Values estimated by a neural network for possibly hypothetical materials.

| Crystal | Method | γ_int [J/m^2] |
|---|---|---|
| Sc on Ge(110) | ML-r2SCAN | -3.3 |
| ErZn12 on CdTe(001) | ML-r2SCAN | 0.5 |
| Au3In/3C-SiC(001) stack | ML-r2SCAN | 1.1 |
| dinickel silicide/InGaP2(110) stack | ML-r2SCAN | 1.3 |
| Pt2Ga3/β-Ga2O3(-201) stack | ML-r2SCAN | 1.1 |
| TiNi3 on AlGaN2(000-1) | ML-r2SCAN | 1.8 |
| YIr2/InAlP2(110) stack | ML-r2SCAN | 0.3 |
| cobalt aluminide/boron phosphide (001) stack | ML-r2SCAN | 1.7 |
| diiron arsenide/aluminum nitride (0001) stack | ML-r2SCAN | 2.6 |
| BeCu/6H-SiC(000-1) stack | ML-r2SCAN | 2.0 |
| La3Se4/cadmium sulfide (0001) stack | ML-r2SCAN | -0.4 |
| erbium dihydride/zinc oxide (10-10) stack | ML-r2SCAN | -4.0 |
| YIr on O-terminated diamond(001) | ML-r2SCAN | -5.9 |
| dicobalt silicide/aluminum nitride (0001) stack | ML-r2SCAN | 2.6 |
| TaRh3/aluminum phosphide (001) stack | ML-r2SCAN | 0.6 |
| Ti3Pd5/cadmium telluride (001) stack | ML-r2SCAN | 0.5 |
| europium disilicide/cadmium selenide (10-10) stack | ML-r2SCAN | -0.9 |
| zirconium monosilicide/diamond(111) stack | ML-r2SCAN | 3.1 |
| Er3Si5/AlGaSb2(001) stack | ML-r2SCAN | 0.3 |
| Mg on AlGaN2(0001) | ML-r2SCAN | -0.1 |
| dinickel germanide/zinc selenide (001) stack | ML-r2SCAN | 1.3 |
| tin triphosphide/silicon(110) stack, with interfacial Sb | ML-r2SCAN | 0.6 |
| Ru2Si on BAs(110) | ML-r2SCAN | 1.3 |
| Ca5Si3 on GaP(110) | ML-r2SCAN | -0.4 |
| V3Ir on BeTe(001) | ML-r2SCAN | 1.7 |
| Zr3Si2/zinc telluride (110) stack | ML-r2SCAN | 0.7 |
| YCo3/zinc oxide (000-1) stack | ML-r2SCAN | -3.7 |
| Pt3Si on SiGe(001) | ML-r2SCAN | -0.2 |
| Pt3Si/4H-SiC(0001) stack | ML-r2SCAN | 0.5 |
| lanthanum/α-Ga2O3(11-20) stack | ML-r2SCAN | -6.9 |
| TaMoN on InGaAs2(001) | ML-r2SCAN | 0.4 |
| PtGe on H-terminated diamond(111) | ML-r2SCAN | 0.1 |